## BiAlO3 (space group P21/c), Al migration by the vacancy mechanism, charge: -1, path: the easiest
ML-r2SCAN+rVV10 on a learned potential's paths results
diffusion barrier: 1.9 eV

## 1L-PbI2 in contact with Rh(111)
ML-r2SCAN+rVV10 results
ideal work of separation (unrelaxed): 0.7 J/m²

## Mg8B13Ir4Os3W3 (space group P3m1)
ML-r²SCAN results
αV/3 at 300 K: 7 ppm/K

## In0.1875Al0.25Ga0.5625As/GaP1−xSbx (x = 0.25) (substrate: InAs(001))
ML-HSE06+SOC results
remark: this method failed a lab check
Ev(In0.1875Al0.25Ga0.5625As) - Ev(GaP0.75Sb0.25): -0.2 eV

## rhombohedral Ga2O3(01-12)/hexagonal MoSe2(0001)
ML-r2SCAN+rVV10 with HSE06 band edges results
Ev(Ga2O3) - Ev(MoSe2): -2.4 eV

## Na4TaSb3W2S12 (space group P21/c), (011) face
ML-r²SCAN results
valence band maximum below the vacuum level: 4.5 eV

## Sn (space group P63/mmc), dilute Ti solute
ML-r2SCAN+rVV10 results
enthalpy of solution from the pure element: 1.2 eV

## Ca4BiAsO (space group I4mm), (211) surface, from the bulk band edges
ML-HSE results
valence band maximum below the vacuum level: 3.3 eV

## two-layer Ta2S
ML-r2SCAN+rVV10 results
remark: this method failed a lab check
work of separation: 0.62 J/m²

## crystalline Ni3Ir/HfSiO4, with 2 interfacial O atoms per nm²
ML-r²SCAN results
remark: a learned potential made the glass; this method failed a lab check
effective work function (EWF): 5.4 eV

## α-Ga2O3(0001)/Ni4B3 interface
ML-r²SCAN results
interfacial energy σ: 1.2 J/m²

## TaMnB2 (space group Amm2), (100) face
ML-GGA-PBEsol results
surface energy γ: 3.5 J/m²

## GeLaF6 (space group Fm-3m)
ML-PBEsol+U results
static k value: 8

## KLiCu2Te2 (space group C2/m), (201) surface, from the bulk band edges
ML-HSE results
valence band maximum below the vacuum level: 4.0 eV

## MgMnKSe4 (space group C2/c)
ML-r²SCAN results
effective mass of a hole (m*h): 1.1 mₑ

## Mo2BAs (space group I-42d), As_i diffusion, path: the easiest
ML-r2SCAN on a learned potential's paths results
diffusion barrier: 0.7 eV

## amorphous Ni57Nb43 oxynitride with 31% N
ML-r2SCAN+rVV10 results
remark: a learned potential made the glass
elastic modulus: 114 GPa

## Eu3GaFe3 (space group Imm2)
ML-r²SCAN results
plasma energy: 1.8 eV

## amorphous As45Si9Te46
ML-r2SCAN with HSE06's shift results
remark: a learned potential made the glass; this method failed a lab check
predicted Eg (Tauc): 0.8 eV

## KYS2 (space group R-3m), (0001) face
ML-r2SCAN+rVV10 results
surface energy γ: 0.7 J/m²

## amorphous Si98Y2 oxide
ML-r2SCAN+rVV10 results
remark: a learned potential made the glass
elastic modulus: 68 GPa

## amorphous yttrium silicon tantalum oxynitride (Y0.43Si0.42Ta0.15O1.132N0.485)
ML-r²SCAN results
remark: a learned potential made the glass
predicted E_gap (incl. tail states): 3.1 eV

## Ba5Ca2La5Sb12 (space group P2/m), (001) face
ML-RPBE results
RPBE-calculated adsorption energy E_ads for OH: -0.9 eV

## PtRh2Te6 (space group P-31m)
ML-r²SCAN results
plasma energy: 4.3 eV